ML-r2SCAN gives Co3Ga5 in P4/m, No. 83 a resistivity times mean free path of 30.5 ×10⁻¹⁶ Ω m².
ML-r2SCAN gives La9Al3Sn7Ge6 in R3, No. 146 a resistivity times mean free path of 50.1 ×10⁻¹⁶ Ω m².
ML-r2SCAN predicts that OsO2 in Pa-3 has a resistivity times mean free path of 15.7 ×10⁻¹⁶ Ω m².
ML-r2SCAN predicts that Sc18Co5Ag3Ir10 in P-3m1, No. 164 has a resistivity times mean free path of 26.8 ×10⁻¹⁶ Ω m².
ML-r2SCAN predicts that MoSc3Rh4 in I4/mmm, No. 139 has a resistivity times mean free path of 15.2 ×10⁻¹⁶ Ω m².
ML-r2SCAN gives Ca2ZnAl in Cm, No. 8 a resistivity times mean free path of 21.3 ×10⁻¹⁶ Ω m².
ML-r2SCAN predicts that Mg2Al2SnGe in P4_2/nnm, No. 134 has a resistivity times mean free path of 14.3 ×10⁻¹⁶ Ω m².
ML-r2SCAN gives CrV5Cu2 in P-4m2, No. 115 a resistivity times mean free path of 16.2 ×10⁻¹⁶ Ω m².
ML-r2SCAN predicts that Nb15MoO41 in C2, No. 5 has a resistivity times mean free path of 136 ×10⁻¹⁶ Ω m².
ML-r2SCAN gives YSc7Nb4GaMo3 in I-4m2, No. 119 a resistivity times mean free path of 20.3 ×10⁻¹⁶ Ω m².
ML-r2SCAN predicts that MgInNi5Bi in P4/mmm, No. 123 has a resistivity times mean free path of 14.0 ×10⁻¹⁶ Ω m².
ML-r2SCAN gives Sr8CoAu3 in P4/mmm, No. 123 a resistivity times mean free path of 49.2 ×10⁻¹⁶ Ω m².
ML-r2SCAN gives LaMgPd2Ga in I-4m2, No. 119 a resistivity times mean free path of 13.0 ×10⁻¹⁶ Ω m².
ML-r2SCAN gives Nb6N4As in Cmcm, No. 63 a resistivity times mean free path of 16.6 ×10⁻¹⁶ Ω m².
ML-r2SCAN gives NiHf5 in P-62m, No. 189 a resistivity times mean free path of 15.5 ×10⁻¹⁶ Ω m².
ML-r2SCAN gives Pt4ZnAl3 in I4/mmm a resistivity times mean free path of 12.0 ×10⁻¹⁶ Ω m².